According to ML-r2SCAN+rVV10, amorphous Y60H23N12C5 at 1.741 g/cm³ (remark: a learned potential made the glass) has an elastic modulus of 52.2 GPa.

At the ML-r2SCAN+rVV10 level, amorphous B0.64H0.15Si0.14C0.07 (2.153 g/cc) (remark: a learned potential made the glass) shows an elastic modulus of 196 GPa.

According to ML-DFT (r2SCAN), amorphous Fe57Nb39Ta4 (remark: a learned potential made the glass; the modulus is about 15% above a fully relaxed glass's) has an elastic modulus of 127 GPa.

According to ML-r2SCAN+rVV10, amorphous As33In16Se51 (remark: a learned potential made the glass) has an elastic modulus of 23.5 GPa.

At the ML-r2SCAN+rVV10 level, amorphous Zr68Co32 oxynitride with 50% N (remark: a learned potential made the glass) shows an elastic modulus of 140 GPa.

According to ML-r2SCAN+rVV10, amorphous Zr69Al31 oxide (remark: a learned potential made the glass) has an elastic modulus of 144 GPa.

At the ML-r2SCAN+rVV10 level, amorphous Si0.8Ge0.11Zr0.09OxNy (N/(N+O) = 0.05) (remark: a learned potential made the glass) shows an elastic modulus of 71 GPa.

According to ML-r2SCAN+rVV10, amorphous N60Zr40 oxynitride with 45% N (remark: a learned potential made the glass) has an elastic modulus of 74 GPa.

At the ML-r2SCAN+rVV10 level, amorphous Ga2O3-P2O5-GeO2 (32.2 mol% P2O5 and 30.5 mol% GeO2, balance Ga2O3) (remark: a learned potential made the glass) shows an elastic modulus of 60 GPa.

At the ML-r2SCAN+rVV10 level, amorphous Al2O3-La2O3-HfO2-ZrO2 (31.5 mol% HfO2, 18.9 mol% La2O3 and 11 mol% ZrO2, balance Al2O3) (remark: a learned potential made the glass) shows an elastic modulus of 119 GPa.

According to ML-DFT (r2SCAN), amorphous Fe54P27Co19 (remark: a learned potential made the glass; the modulus is about 15% above a fully relaxed glass's) has an elastic modulus of 157 GPa.

At the ML-r2SCAN+rVV10 level, amorphous Zr0.76Hf0.24OxNy (N/(N+O) = 0.11) (remark: a learned potential made the glass) shows an elastic modulus of 146 GPa.

At the ML-r2SCAN+rVV10 level, amorphous Ga2O3-ZnO-HfO2 (41.8 mol% Ga2O3 and 12.8 mol% HfO2, balance ZnO) (remark: a learned potential made the glass) shows an elastic modulus of 108 GPa.

At the ML-r2SCAN+rVV10 level, amorphous Ag17Ge33Sb21Te29 (remark: a learned potential made the glass) shows an elastic modulus of 38.8 GPa.

According to ML-r2SCAN+rVV10, amorphous Nb2O5-Ga2O3 (35 mol% Ga2O3, balance Nb2O5) (remark: a learned potential made the glass) has an elastic modulus of 71 GPa.

According to ML-r2SCAN+rVV10, amorphous Co65Hf24Al11 oxide (remark: a learned potential made the glass) has an elastic modulus of 122 GPa.

According to ML-r2SCAN+rVV10, amorphous Mg0.48Si0.42Zr0.1OxNy (N/(N+O) = 0.5) (remark: a learned potential made the glass) has an elastic modulus of 148 GPa.

According to ML-r2SCAN+rVV10, amorphous Si0.76B0.12Al0.09Zr0.03OxNy (N/(N+O) = 0.16) (remark: a learned potential made the glass) has an elastic modulus of 84 GPa.

According to ML-r2SCAN+rVV10, amorphous Se33Y67 (remark: a learned potential made the glass) has an elastic modulus of 58 GPa.

At the ML-r2SCAN+rVV10 level, amorphous Al2O3-HfO2-TiO2 (37.9 mol% Al2O3 and 22.1 mol% TiO2, balance HfO2) (remark: a learned potential made the glass) shows an elastic modulus of 151 GPa.

According to ML-DFT (r2SCAN), amorphous Al21Ni42W37 (remark: a learned potential made the glass; the modulus is about 15% above a fully relaxed glass's) has an elastic modulus of 171 GPa.

At the ML-DFT (r2SCAN) level, amorphous Ti53Ta33Zr14 (remark: a learned potential made the glass; the modulus is about 15% above a fully relaxed glass's) shows an elastic modulus of 88 GPa.

According to ML-r2SCAN+rVV10, amorphous Ta2O5-SiO2-Na2O (33.3 mol% Ta2O5 and 11.6 mol% Na2O, balance SiO2) (remark: a learned potential made the glass) has an elastic modulus of 69 GPa.

According to ML-r2SCAN+rVV10, amorphous In58Si28Sn14 oxide (remark: a learned potential made the glass) has an elastic modulus of 97 GPa.